According to ML-HSE, interstitial H in Ru2Si3 in Pbcn (remark: further charges may be stable) has an ε(+1/0) − Ev of 1.12 eV.

According to ML-HSE, Cu in an interstitial position in InAs in F-43m (remark: further charges may be stable) has an ε(+1/0) − Ev of 0.40 eV.

According to ML-PBE0, Nb on Hf's site in HfO2 in P21/c (remark: further charges may be stable) has an ε(+1/0) − Ev of 3.87 eV.

According to ML-HSE, a Hf atom occupying a S lattice site in Na22Ge4S9 in P1 (remark: further charges may be stable) has an ε(+1/0) − Ev of 0.76 eV.

According to ML-HSE, a Bi interstitial in Bi16Zr7GeO40 in Cm (remark: further charges may be stable) has an ε(+1/0) − Ev of 2.86 eV.

According to ML-r2SCAN with HSE06 band edges, a N atom occupying an O lattice site in BaMgO2 in Cmcm (remark: further charges may be stable) has an ε(+1/0) − Ev of 1.20 eV.

According to ML-HSE, a P monovacancy in Ca3P2 in P1 (remark: further charges may be stable) has an ε(+1/0) − Ev of 1.77 eV.

At the ML-HSE level, a N atom occupying a S lattice site in SnS2 in R-3m (remark: further charges may be stable) shows an ε(+1/0) − Ev of 0.91 eV.

According to ML-DD-RSH-CAM, N vacancy in Ca3BN3 in P4/mmm (remark: further charges may be stable) has an ε(+1/0) − Ev of 1.81 eV.

According to ML-DD-RSH-CAM, Se vacancy in Sr2ScGaSe5 in Cmc21 (remark: further charges may be stable) has an ε(+1/0) − Ev of 2.44 eV.

According to ML-HSE, a Mo atom occupying a Nb lattice site in Sr2BiNbO6 in Fm-3m (remark: further charges may be stable) has an ε(+1/0) − Ev of 1.99 eV.

At the ML-HSE level, H in an interstitial position in Ge in Fd-3m (remark: further charges may be stable) shows an ε(+1/0) − Ev of 0.58 eV.

According to ML-HSE, a F atom occupying a Se lattice site in In3AsSe6 in P-1 (remark: further charges may be stable) has an ε(+1/0) − Ev of 1.24 eV.

At the ML-DD-RSH-CAM level, a P monovacancy in Ca3Ga2P4 in C2/c (remark: further charges may be stable) shows an ε(+1/0) − Ev of 0.83 eV.

At the ML-HSE level, an O monovacancy in NiTi2O5 in Cmcm (remark: further charges may be stable) shows an ε(+1/0) − Ev of 3.27 eV.

According to ML-r2SCAN+rVV10 with HSE06 band edges, K vacancy in KNa3MoO5 in C2/m (remark: further charges may be stable) has an ε(+1/0) − Ev of 0.79 eV.

According to ML-HSE, a N atom occupying a Ge lattice site in Mg2Ge in Fm-3m (remark: further charges may be stable) has an ε(+1/0) − Ev of 0.42 eV.

At the ML-r2SCAN+rVV10 with HSE06 band edges level, a Cl atom occupying a Se lattice site in CaTeSe2 in Imm2 (remark: further charges may be stable) shows an ε(+1/0) − Ev of 0.84 eV.

At the ML-HSE level, a Cr atom occupying a Te lattice site in AgCuCdSiTe4 in I-4 (remark: further charges may be stable) shows an ε(+1/0) − Ev of 0.01 eV.

According to ML-DD-RSH-CAM, a Sc atom occupying a Ca lattice site in Ca2VO3 in C2/m (remark: further charges may be stable) has an ε(+1/0) − Ev of 4.09 eV.

At the ML-r2SCAN with HSE06 band edges level, a Fe atom occupying a Mg lattice site in CaMg3SiN4 in I41/a (remark: further charges may be stable) shows an ε(+1/0) − Ev of 1.98 eV.

At the ML-HSE level, a N interstitial in Ge2N2S in P63/mmc (remark: further charges may be stable) shows an ε(+1/0) − Ev of 0.91 eV.

According to ML-r2SCAN with HSE06 band edges, F on O's site in CaSe3O10 in P21/c (remark: further charges may be stable) has an ε(+1/0) − Ev of 2.41 eV.

At the ML-DD-RSH-CAM level, a Mg atom occupying a Cu lattice site in Cu3PSe4 in I-42m (remark: further charges may be stable) shows an ε(+1/0) − Ev of 1.12 eV.

At the ML-r2SCAN with HSE06 band edges level, Cl on O's site in Hf3SiO8 in I-42m (remark: further charges may be stable) shows an ε(+1/0) − Ev of 5.61 eV.

At the ML-r2SCAN with HSE06 band edges level, antisite Se on the Cd sublattice in CdZnSe2 in Pna21 (remark: further charges may be stable) shows an ε(+1/0) − Ev of 0.47 eV.

According to ML-HSE, a Sb atom occupying a Ge lattice site in Ge7Si25 in P1 (remark: further charges may be stable) has an ε(+1/0) − Ev of 1.05 eV.

According to ML-HSE, antisite La on the Au sublattice in La3Au3Bi4 in I-43d (remark: further charges may be stable) has an ε(+1/0) − Ev of 0.67 eV.

At the ML-DD-RSH-CAM level, H in an interstitial position in VOF3 in P21/c (remark: further charges may be stable) shows an ε(+1/0) − Ev of 4.28 eV.

According to ML-HSE, Al on Mg's site in BaMgF4 in Cmc21 (remark: further charges may be stable) has an ε(+1/0) − Ev of 8.35 eV.

According to ML-r2SCAN with HSE06 band edges, an O interstitial in TaNbZn2O7 in Cmc21 (remark: further charges may be stable) has an ε(+1/0) − Ev of 1.24 eV.

According to ML-HSE, Ni on Zn's site in Mg2CdZnSe4 in I-42m (remark: further charges may be stable) has an ε(+1/0) − Ev of 0.17 eV.